These calculated values have been blurred a little, so none is exact

Calculations on a complex of a Ta atom occupying a Hf site and Y at a Hf site in polar orthorhombic HfO2 with approximate HSE06 (remark: some electrons of Ta_Hf–Y_Hf(-5) may be the host's own; Ta_Hf–Y_Hf(-5) may not be converged; some electrons of Ta_Hf–Y_Hf(-6) may be the host's own; Ta_Hf–Y_Hf(-6) may not be converged) yield a transition level above valence band (-5/-6) of 5.15 eV.
With approximate HSE06, we obtain for a single F atom replacing O adjacent to one Ca atom in place of a host Al atom in α-Al2O3 a position of the 0/-2 level above the VBM of 7.24 eV.